{"compound": "hexagonal Re(10-10)/α-W(110) stack, lattice match 3", "method": "ML-r2SCAN+rVV10", "shortest interfacial contact distance [Å]": 2.59}